Neural-network predictions for possibly hypothetical materials (not simulated directly):

ScPtP [Pnma, No. 62], Pt_Sc + Sc_Pt antisite pair, charge: 0
functional: ML-DFT-r2SCAN
energy to exchange two nearby atoms: 3.8 eV

MgTiWO6 [P-31c, No. 163], Ti_Mg + Mg_Ti antisite pair, charge: 0
functional: ML-DFT-r2SCAN
energy to exchange two nearby atoms: 1.1 eV

Y6SbP4 [Cmcm, No. 63], P_Sb + Sb_P antisite pair, charge: 0
functional: ML-DFT-r2SCAN
energy to exchange two nearby atoms: 0.4 eV

TiCu12 [I4/mmm, No. 139], Cu_Ti + Ti_Cu antisite pair, charge: 0
functional: ML-DFT-r2SCAN
energy to exchange two nearby atoms: 1.1 eV